Surrogate-model predictions

Crystal  Functional  Remark  Result
Ba(110) on Ga2O3(0001) (corundum structure)  ML-estimated r2SCAN+rVV10  this method failed a lab check: a work of adhesion's change between two substrates  work of separation (WoS) 2.21 J/m2
β′-TaRu(101)/AlB2-type YSi2(11-20) interface  ML-estimated r2SCAN+rVV10  -  work of interfacial separation 3 J/m2
TaN(11-20) [P-6m2]/TiO2(110) [P42/mnm] interface  ML-estimated r2SCAN+rVV10  this method failed a lab check: work of separation  work of interfacial separation 2.32 J/m2
Fm-3m Ir2P(110) on F-43m YNiSb(110)  ML-estimated r2SCAN+rVV10  this method failed a lab check: work of separation  work of interfacial separation 2.76 J/m2
CuAu(101) on S-ended 211 MAX-type Ti2SC(0001)  ML-estimated r2SCAN+rVV10  this method has passed no lab check, and failed one on pairs that react  work of separation (WoS) 1.46 J/m2
P-3m1 ZrS2(0001) on P42/m La2Pd2O5(100)  ML-estimated r2SCAN+rVV10  -  work of interfacial separation 0.44 J/m2
mullite-type Bi2Al4O9(010)/hexagonal Si3N4(10-10) interface  ML-estimated r2SCAN+rVV10  -  work of interfacial separation 2.58 J/m2
cubic RuAl(110)/perovskite Ti3AlC(110) interface  ML-estimated r2SCAN+rVV10  -  work of interfacial separation 4.79 J/m2
trigonal Ti6O(0001)/monoclinic TaSb2(001) interface  ML-estimated r2SCAN+rVV10  -  work of interfacial separation 3.92 J/m2
orthorhombic Sn2S3(001)/monoclinic XeF3(10-1) interface  ML-estimated r2SCAN+rVV10  -  work of interfacial separation 0.2 J/m2
orthorhombic NbB(001)/β-Mo2N(001) interface  ML-estimated r2SCAN+rVV10  -  work of interfacial separation 4.08 J/m2
P4/nmm BaHCl(101) on P4mm BaTiO3(210)  ML-estimated r2SCAN+rVV10  -  work of interfacial separation 1.03 J/m2